{"formula": "ClF3H2K2Si", "sg": "C2/m, No. 12", "xc": "ML-r2SCAN meta-GGA", "remark": "without LO-TO splitting", "top optical phonon [cm-1]": 2071}